Every entry in this file is a machine-learned estimate of what the listed functional would return, not a calculated or measured result. Some random noise has been added.

With ML-predicted r²SCAN, the interfacial segregation energy (energy at the preferred interface site, taking the semiconductor interior as zero) for an extra Zn atom between lattice sites sitting between the Mo8P5 film and the Si(111) surface (remark: an idealized interface) is -1.9 eV.
Within the ML-predicted r²SCAN approximation, the segregation energy for a single Sb atom replacing Si at the buried interface of Rh-covered Si(111) (remark: an idealized interface) takes the value -0.9 eV.
For a single F interstitial at the boundary between Si(111) and a film of VGe2 (remark: an idealized interface), the interface segregation energy (referenced to the dopant inside the semiconductor, negative if the best interface site attracts it) expected from ML-predicted r²SCAN is -2.0 eV.
The ML-predicted r²SCAN functional places the bulk-to-interface segregation energy for Pb on Si(001) with the Li interstitial at the interface (remark: an idealized interface) at -0.43 eV.
In this work, the interface segregation energy (referenced to the dopant inside the semiconductor, negative if the best interface site attracts it) for Sn on a host lattice site at the Re (hcp)/Ge(001) interface (remark: an idealized interface) at the ML-predicted r²SCAN level is about -0.5 eV.
